Formula, Method, Remark, Result
Al0.8125Ga0.1875Sb/Al0.75Ga0.25Sb on In0.25Al0.75Sb(001), ML-HSE06 + SOC, this method failed a lab check, conduction band discontinuity ΔE_c (positive if higher in Al0.75Ga0.25Sb) 0.0 eV
In0.5Al0.1875Ga0.3125As/In0.9375Ga0.0625P on a (001) InP substrate, ML-HSE06 + SOC, this method failed a lab check, conduction band discontinuity ΔE_c (positive if higher in In0.9375Ga0.0625P) 0.1 eV
In0.75Ga0.25As/Al0.8125Ga0.1875P on a (001) GaP substrate, ML-HSE06 + SOC, this method failed a lab check, conduction band discontinuity ΔE_c (positive if higher in Al0.8125Ga0.1875P) 0.3 eV
In0.1875Al0.8125Sb/In0.8125Ga0.1875P on a (110) Hg0.5Mg0.5Se substrate, ML-HSE06 + SOC, this method failed a lab check, conduction band discontinuity ΔE_c (positive if higher in In0.8125Ga0.1875P) -0.9 eV